# Machine-learning estimates (not simulated directly)

When the (010) surface plane of orthorhombic Ca2Hf3S8 (Pbam) (from the bulk band edges) is calculated with ML-HSE06, the valence band maximum below the vacuum level is 6.32 eV.

When the (211) surface plane of cubic Ti3Cu (Pm-3n) is calculated with ML-r2SCAN, the specific surface energy is 2.07 J m-2.

When Nb4Se2S5 (R3) is calculated with ML-r²SCAN+rVV10, the formation energy per atom is -1.19 eV atom⁻¹.

When CuZn in contact with InP (100) is calculated with ML-r2SCAN, the interfacial energy σ is 0.82 J m-2.

We ran ML-HSE06 on the (112) surface plane of triclinic Li2LaSiIO8 (P-1) (from the bulk band edges) and found that its valence band maximum below the vacuum level is 8.15 eV.

When trigonal Ba6Rh2Pd (P-31m) is calculated with ML-r2SCAN, the formation energy per atom is -0.28 eV atom⁻¹.

We ran ML-r2SCAN on a neutral missing Rh atom in orthorhombic Rh2In (Pnma) (at the Rh-rich extreme) and found that its E_form is 0.68 eV.

When bilayer MoCoSO6 is calculated with ML-r²SCAN+rVV10 (remark: this method failed a lab check), the work of separation is 0.427 J m-2.

We ran ML-r²SCAN+rVV10 on a-C9H47Si44 (ρ = 1.973 g/cm³) (remark: a learned potential made the glass) and found that its Young's modulus is 67 GPa.

We ran ML-r2SCAN on a-Si0.86B0.14O0.77N0.77 (remark: a learned potential made the glass) and found that its static dielectric constant is 5.80.

When ScIr in contact with Si (100) is calculated with ML-r²SCAN with HSE06 band edges (remark: this method failed a lab check), the n-type barrier height is 0.21 eV.

We ran ML-HSE06 on a N-for-O substitution in tetragonal Ba4Hf3O10 (I4/mmm) (remark: further charges may be stable) and found that its transition level ε(+/0) measured from the VBM is 1.42 eV.

We ran ML-HSE06 + spin-orbit coupling on the Al0.125In0.875P/Zn0.375Hg0.625Se heterojunction, strained to AlAs0.875Sb0.125 (001) (remark: this method failed a lab check) and found that its ΔE_v (In0.875Al0.125P relative to Hg0.625Zn0.375Se) is -0.20 eV.

We ran ML-r²SCAN+rVV10 on amorphous Si84B10Al6 oxynitride with 40% N (remark: a learned potential made the glass) and found that its Young's modulus is 131 GPa.

We ran ML-r²SCAN+rVV10 on the (100) surface of Ba4Rh (Cmmm) and found that its electron work function is 2.40 eV.

We ran ML-r²SCAN+rVV10 with HSE06 band edges on ZrOS (100) with a Ba2ZnBi2 (010) overlayer and found that its ΔE_v (Ba2ZnBi2 relative to ZrOS) is 2.82 eV.

When orthorhombic MgFe2S4 (Imma) is calculated with ML-r²SCAN+U and HSE06, the static dielectric constant ε_0 is 14.5.

We ran ML-r2SCAN on a dilute P solute in Co (Fm-3m) and found that its solution energy E_sol (elemental solute reference) is -0.62 eV.

When the Na0.5K0.5TaO3/NaNb0.75Ta0.25O3 heterojunction, strained to Ba0.5Ca0.5TiO3 (001) is calculated with an ML model of a dielectric-dependent hybrid + spin-orbit coupling (remark: this method failed a lab check), the ΔE_c (NaTa0.25Nb0.75O3 relative to K0.5Na0.5TaO3) is -0.39 eV.

We ran ML-BEEF-vdW, on RPBE's structures on the (001) surface of SrCu4Al8 (I4/mmm) and found that its BEEF-vdW adsorption energy of CO is -0.90 eV.

We ran ML-r2SCAN on cubic RhIrSi (F-43m) and found that its predicted bandgap energy is 0.00 eV.

We ran ML-r²SCAN with hybrid band edges on a-Zr0.9P0.1O1.19N0.51/single-layer MoS2 (remark: a learned potential made the glass; this method failed a lab check) and found that its electron injection barrier is 1.50 eV.

When In0.375Al0.0625Ga0.5625P/In0.1875Ga0.8125As0.0625P0.9375 on GaAs(001) is calculated with ML-HSE06 + spin-orbit coupling (remark: this method failed a lab check), the ΔE_v (In0.375Al0.0625Ga0.5625P relative to In0.1875Ga0.8125As0.0625P0.9375) is -0.14 eV.

We ran ML-r²SCAN+rVV10 on a-Zr0.94Hf0.03Nb0.03O0.806N0.806 (remark: a learned potential made the glass) and found that its ΔE_f is -2.61 eV atom⁻¹.

We ran ML-r2SCAN on monoclinic BaAl15Pd3O18 (C2/m) and found that its formation energy per atom is -2.89 eV atom⁻¹.

We ran ML-r²SCAN+rVV10 on a-SiO2–La2O3–ZrO2 (72.4 mol% SiO2, 22.7 mol% La2O3, 4.9 mol% ZrO2) (remark: a learned potential made the glass) and found that its Young's modulus is 75 GPa.

We ran ML-r²SCAN+U on orthorhombic Mn2P4O13 (C2221) and found that its electron effective mass m* is 4.7 m_0.

When a neutral missing Se atom in tetragonal BaSeO4 (I41/a) (at the Se-rich extreme) is calculated with ML-r2SCAN, the E_form is 6.96 eV.

We ran ML-r2SCAN on tetragonal Ag2ZnPbS4 (I-42m) (300 K) and found that its k_L (no isotope scattering) is 1.14 W/(m·K).

When a Se-on-Ga antisite defect in orthorhombic AgGaSe2 (defect formation energy minimized over growth conditions) is calculated with ML-r²SCAN with HSE06 band edges (remark: further charges may be stable), the formation energy with the Fermi level at midgap is 1.55 eV.

When a-ZrO2–SiO2–Al2O3 (73.8 mol% ZrO2, 23.6 mol% SiO2, 2.6 mol% Al2O3) is calculated with ML-r2SCAN (remark: a learned potential made the glass), the static dielectric constant is 17.0.

We ran ML-HSE06 on orthorhombic Sr3GeCl2 (Immm) and found that its predicted bandgap energy is 0.25 eV.